Estimates, from a fitted model

# ML-estimated energy gap [eV]; ML-estimated shear modulus [GPa]; ML-estimated atomic volume Ω [Å³]; ML-estimated Debye temperature [K]
CuCaSe₂, 0.95 18.6 22.2 222
K1.6Na0.4SeO3, 4.95 16.2 17.23 289
HfTeO, 1.23 33.4 20.1 225
Tm0.25Tb0.75AsO4, 5.36 57 13.23 429
PbTl₂HfO₄ (C2/c), 2.50 20.3 18.31 180
CrSO₄, 3.39 51 11.70 527
Zr₀.₇₃Cd₀.₂₇O₂, 4.52 68 12.01 470
Ca0.9Ba0.1MoO4, 4.46 36.1 13.50 385
Sr₃SiS, 0.96 20.9 31.4 265
Rb2W3Se3O16, 3.63 23.9 15.50 263
Ni₀.₉₅Fe₀.₀₅I₂, 2.24 10.4 30.0 137
YOF0.2Cl0.8, 6.13 47.6 15.82 386
Sn₀.₈₇Ca₀.₁₃Se, 0.79 20.7 27.1 208
GaNaGe₃S₈, 3.12 14.7 23.3 255
TmOBiTe₂ (P4/nmm), 0.46 24.5 25.8 173
Bi₂Te₀.₈₅S₀.₁₅Se₂, 0.30 19.9 29.7 170
LiBi3Sb2S8, 1.13 19.0 24.2 208
Al₀.₇₇Ga₁.₂₃O₃, 5.84 105 9.67 682
Na₃.₆Li₀.₄GeO₄, 4.59 27.1 13.32 428
CsPr₁.₉Ce₀.₁CuS₄, 1.72 25.6 26.1 241
Lu₀.₂₉Tb₀.₇₁VO₄, 3.55 52 13.42 412
GdAgPdS4, 1.13 22.1 20.5 229
LiB₃Ta₂O₁₀, 4.67 54 11.15 470
MgNa₂Si₂Se₆, 2.93 12.5 25.4 204
Cs₂Sn₀.₉₁In₀.₁I₅.₉, 1.21 5.0 44.5 97.8
Mg₃Sb₂Te₈, 0.75 15.1 31.0 180
SrNa₂SiS₄, 4.33 18.6 22.6 298
DyWCl₀.₆Br₀.₄O₄ (C2/m), 3.61 29.3 17.05 268
IrY₂BaO₅ (I4/mcm), 2.31 64 13.93 351
Cs3Sb0.92As0.08, 1.32 5.4 47.8 106
SrIr₀.₈W₀.₂O₃ (Cmcm), 0.64 53 12.63 336
TmKGe₂Se₆, 1.98 13.3 27.4 183